Machine-learning estimates, not calculations

| Formula | Case | Method | Remark | E(+3/+2) - E_VBM [eV] |
|---|---|---|---|---|
| monoclinic hafnium dioxide | Cd–Cr complex (Cd_{Hf}–Cr_{i}) | surrogate HSE06 | shallow levels aren't counted | 0.12 |